BaAg2SiF8 (Cmce) by ML-HSE06 hybrid DFT -> electronic permittivity 2.32